Machine-learning estimates, not calculations

Compound	Space group	System	Theory	Remark	Result
4H-SiC	-	substitutional Mo on the Si sublattice diffusing with a Si vacancy in the +1 charge state	estimated r2SCAN	-	migration energy 5.42 eV
β-Si3N4	-	complex of gallium substituting for silicon and a Zn_Si substitution	estimated HSE06	shallow levels aren't counted	0/-1 level relative to the VBM 0.62 eV
2H-WS2	P63/mmc	C_S-C_S complex	estimated HSE06	shallow levels aren't counted	(0/-1) level measured from the valence band maximum 0.98 eV
In2O3	-	+3 state of diffusing Ni interstitials, bixbyite	surrogate HSE06	-	diffusion barrier 1.04 eV
polar orthorhombic HfO2	-	W_Hf-Cr_i complex	ML-predicted HSE06	shallow levels aren't counted	-2/-3 transition level relative to the CBM (downward) 1 eV
alpha-quartz SiO2	P3221	calcium on the silicon site paired with cadmium on the silicon site	ML-predicted HSE06	-	fixed-charge binding energy for Ca_Si(-2) + Cd_Si(-2) → Ca_Si–Cd_Si(-4) -2.26 eV
diamond cubic Si	Fd-3m	nearest-neighbor pair of Pt in place of one Si atom and a Pd atom occupying a Si site	ML-estimated HSE06	-	E_B (neutral) 1.22 eV
ZnTe	F-43m	migration of interstitial Mo, zinc-blende, charge +3	ML-estimated r2SCAN	-	migration barrier 1.39 eV
zinc-blende InP	F-43m	one Na atom in an interstitial position immediately neighbouring Zn on the In sublattice	ML-estimated HSE06	-	binding energy of the pair in charge state 0 0.44 eV
TiO2	P42/mnm	interstitial Fe diffusion, rutile, charge +2	ML-estimated r2SCAN	-	energy barrier for diffusion (excluding formation) 1.62 eV
α-Al2O3	-	complex of Na in place of one Al atom and W substituting for Al	ML-HSE06	-	binding energy of the complex formed via Na_Al(-1) + W_Al(+3) → Na_Al–W_Al(+2) 1.72 eV
m-ZrO2	-	Co_i-K_i complex	estimated HSE06	-	binding energy (positive if they attract) (Co_i(+3) + K_i(+1) → Co_i–K_i(+4)) -0.31 eV
wurtzite AlN	-	Na on Al's site next to interstitial Al	ML-HSE06	shallow levels aren't counted	0/-1 level, VBM-referenced 4.86 eV
wurtzite GaN	-	B on Ga's site next to Cl on N's site	estimated HSE06	-	pair binding energy at total charge +2 1.06 eV